ML estimates for materials that may not exist (not calculations):

Within ML-DFT-r2SCAN, CaSb2O6 in P6_3/mcm, #193 (300 K) is found to have a κph of 12.7 W/(m K).